Machine-learning estimates, not calculations

[surrogate r²SCAN+rVV10] orthorhombic Pd2B(110) grown on orthorhombic Ag2SiO3(001) (remark: this method failed a lab check: work of separation): work of separation per unit area = 2.05 J/m2